ML-r2SCAN meta-GGA predicts that NaSrAsO4 (space group Imm2, No. 44) has a conduction-band polaron mass of 0.9 m0.
ML-r2SCAN meta-GGA gives KNd2NbO6 (space group I4/mmm, No. 139) a conduction-band polaron mass of 3.1 m0.